Learned estimates of DFT results for known or invented materials:

We ran ML-r2SCAN+rVV10 on a-BSiBaOxNy (B:Si:Ba = 47:27:26, O:N = 21:79) (remark: a learned potential made the glass) and found that its mass density (ρ) is 3.6 g/cc.
We ran ML-r2SCAN+rVV10 on a-Zr0.75Ti0.14Si0.11O2 (remark: a learned potential made the glass) and found that its mass density (ρ) is 5.0 g/cc.
We ran ML-r2SCAN+rVV10 on amorphous Zr54Co46 oxide (remark: a learned potential made the glass) and found that its mass density (ρ) is 5.6 g/cc.
We ran ML-r2SCAN+rVV10 on a-Ti0.91P0.09O2.045 (remark: a learned potential made the glass) and found that its mass density (ρ) is 3.7 g/cc.
When a-Si0.87Ga0.13O1.935 is calculated with ML-r2SCAN+rVV10 (remark: a learned potential made the glass), the mass density (ρ) is 2.4 g/cc.
We ran ML-r2SCAN+rVV10 on a-Hf0.28Se0.29S0.43 (remark: a learned potential made the glass) and found that its mass density (ρ) is 6.5 g/cc.
When a-LaAlBOxNy (La:Al:B = 49:41:10, O:N = 68:32) is calculated with ML-r2SCAN+rVV10 (remark: a learned potential made the glass), the mass density (ρ) is 5.0 g/cc.
When amorphous Ti56Hf29Al15 oxynitride with 35% N is calculated with ML-r2SCAN+rVV10 (remark: a learned potential made the glass), the mass density (ρ) is 5.9 g/cc.
We ran ML-r2SCAN+rVV10 on a-Bi0.54Si0.36Te0.1O1.73 (remark: a learned potential made the glass) and found that its mass density (ρ) is 6.4 g/cc.
We ran ML-r2SCAN meta-GGA on Mo0.76Ni0.09P0.15 metallic glass (remark: a learned potential made the glass) and found that its mass density (ρ) is 9.2 g/cc.
When amorphous Si77Y16Ta7 oxide is calculated with ML-r2SCAN+rVV10 (remark: a learned potential made the glass), the mass density (ρ) is 3.1 g/cc.
When amorphous Ge77Ba23 oxide is calculated with ML-r2SCAN+rVV10 (remark: a learned potential made the glass), the mass density (ρ) is 4.5 g/cc.
We ran ML-r2SCAN+rVV10 on amorphous Al74Mg15P11 oxide (remark: a learned potential made the glass) and found that its mass density (ρ) is 3.0 g/cc.
We ran ML-r2SCAN+rVV10 on a-Al0.62Ta0.38O1.88 (remark: a learned potential made the glass) and found that its mass density (ρ) is 5.5 g/cc.
We ran ML-r2SCAN meta-GGA on a-Ir0.24Zr0.16B0.6 (remark: a learned potential made the glass) and found that its mass density (ρ) is 10.4 g/cc.
When amorphous Al50Fe41Si9 oxynitride with 17% N is calculated with ML-r2SCAN+rVV10 (remark: a learned potential made the glass), the mass density (ρ) is 3.9 g/cc.